Estimates for ideal, clean interfaces

1. Pd$_{2}$B(010) on top of Sc$_{5}$Si$_{3}$(10-10): ML-predicted r2SCAN+rVV10 work of separation (WoS) 3.71 J m⁻²
2. WB(001) on top of CoSi$_{2}$(111): ML-predicted r2SCAN+rVV10 work of separation (WoS) 3.51 J m⁻²
3. Nb$_{6}$C$_{5}$(11-1) on top of W$_{2}$C(111): ML-predicted r2SCAN+rVV10 work of separation (WoS) 4.61 J m⁻²
4. HfRu(110) on top of Ag$_{2}$SiO$_{3}$(010): ML-predicted r2SCAN+rVV10 (remark: this method failed a lab check: work of separation) work of separation (WoS) 3.36 J m⁻²
5. Nb$_{3}$B$_{4}$(001) on top of InGaSb$_{2}$(001) [zincblende (100)]: ML-predicted r2SCAN+rVV10 (remark: this method failed a lab check: work of separation) work of separation (WoS) 2.72 J m⁻²
6. Pm-3m Cu3Au(110) on P6/mmm NdGa2(0001): ML-predicted r2SCAN+rVV10 work of separation (WoS) 2.96 J m⁻²
7. InGa$_{3}$N$_{4}$(010) [wurtzite (11-20)] on top of InN(10-10): ML-predicted r2SCAN+rVV10 work of separation (WoS) 1.9 J m⁻²
8. CdCl$_{2}$(0001) on top of ZnSe(111)A: ML-predicted r2SCAN+rVV10 work of separation (WoS) 0.29 J m⁻²
9. BaAg$_{2}$(121) on top of YB$_{2}$(11-20): ML-predicted r2SCAN+rVV10 work of separation (WoS) 1.76 J m⁻²
10. CoSi(100) on top of V$_{3}$Sb(100): ML-predicted r2SCAN+rVV10 work of separation (WoS) 3.67 J m⁻²
11. MnIr(110) on top of trigonal La$_{2}$O$_{3}$(01-11): ML-predicted r2SCAN+rVV10 (remark: this method failed a lab check: work of separation) work of separation (WoS) 1.71 J m⁻²
12. NbRu(110) on top of Ni$_{3}$B(010): ML-predicted r2SCAN+rVV10 work of separation (WoS) 5.24 J m⁻²
13. FeNi$_{3}$(111) on top of MgSiAs$_{2}$(001): ML-predicted r2SCAN+rVV10 (remark: this method failed a lab check: work of separation) work of separation (WoS) 2.58 J m⁻²
14. tetragonal MoO$_{2}$(100) on top of SiS$_{2}$(100): ML-predicted r2SCAN+rVV10 (remark: this method failed a lab check: work of separation) work of separation (WoS) 0.21 J m⁻²
15. I4/mcm Ta2B(101) on P-3m1 Mg3Nb6O11(10-10): ML-predicted r2SCAN+rVV10 (remark: this method failed a lab check: work of separation) work of separation (WoS) 3.37 J m⁻²
16. β-Co(100) on top of DyCl$_{3}$(010): ML-predicted r2SCAN+rVV10 (remark: this method failed a lab check: work of separation) work of separation (WoS) 0.73 J m⁻²
17. Nb(111) on top of LaH$_{2}$(111): ML-predicted r2SCAN+rVV10 work of separation (WoS) 2.14 J m⁻²
18. TiSi(001) on top of Co$_{2}$Si(001): ML-predicted r2SCAN+rVV10 work of separation (WoS) 3.42 J m⁻²
19. LaCuO$_{2}$(01-12) on top of Ba$_{2}$CaWO$_{6}$(110): ML-predicted r2SCAN+rVV10 work of separation (WoS) 0.92 J m⁻²
20. HoTl(110) on top of PtSi(101): ML-predicted r2SCAN+rVV10 work of separation (WoS) 2.81 J m⁻²
21. PdCu$_{3}$(110) on top of Ti$_{5}$Te$_{4}$(100): ML-predicted r2SCAN+rVV10 work of separation (WoS) 1.4 J m⁻²
22. ThTe(110) on top of SiTe$_{2}$(01-11): ML-predicted r2SCAN+rVV10 work of separation (WoS) 1.7 J m⁻²
23. CuInTe$_{2}$(110) on top of Mg$_{3}$Nb$_{6}$O$_{11}$(11-20): ML-predicted r2SCAN+rVV10 work of separation (WoS) 1.36 J m⁻²
24. Ag(100) on top of PdCu$_{3}$(100): ML-predicted r2SCAN+rVV10 work of separation (WoS) 2.74 J m⁻²